* Pt, dilute Al impurity: ML-DFT-r2SCAN solution energy E_sol (elemental solute reference) -2.96 eV
* H17C17SN7O2 [P-1], O-site vacancy: ML-r2SCAN with HSE06 band edges (remark: further charges may be stable) (+/0) charge transition level above the VBM 0.23 eV
* ScPd8Ga2 [C2/m]: ML-DFT-r2SCAN unscreened plasma frequency 3.98 eV
* CdH2SCl2 [Cmc21]: ML-r2SCAN+rVV10 effective mass of holes 2.76 m_0
* HfSn2O6 [I4/mmm]: ML-r2SCAN+U and r2SCAN+U+rVV10 electronic dielectric constant 4.15
* BiScO3/PbTi0.75Zr0.25O3 interface, strained to Sr0.5Pb0.5SnO3 (001): an ML model of a dielectric-dependent hybrid with spin–orbit coupling (remark: this method failed a lab check) valence band offset of BiScO3 with respect to PbZr0.25Ti0.75O3 -0.22 eV
* NiGe2 [I4/mcm], (101) surface: ML-DFT-r2SCAN work function φ 4.60 eV
* CaWSe4 [I41/a], Ca diffusion via vacancies, ion charge: 2, path: the easiest: ML-r2SCAN on a learned potential's paths migration barrier 1.14 eV